A fitted model's guesses for known or invented materials

Zn$_4$TeSe$_3$ (space group R3m, No. 160), Li substituting for Zn (Li$_\text{Zn}$), at the defect's most favorable μ limit / ML-r2SCAN+rVV10 with HSE06 band edges (remark: further charges may be stable) / ΔE$_f$(q = -1) with the Fermi energy at the VBM 0.51 eV
CaIn2Ga4RhAu2 (space group P4/mmm) / ML-DFT (r2SCAN) / lightness in the CIE L*a*b* color space 84.0